Calculated results with some random noise added

Compound & System & Method & Pair binding energy for (Al_In-Si_In)^1+ formed from Al_In^0 + Si_In^1+ (> 0 is attractive) [eV] \\
\hline
c-indium sesquioxide & aluminum on the indium site paired with silicon on the indium site (AlIn–SiIn) & approximate HSE06 hybrid DFT & -0.05 \\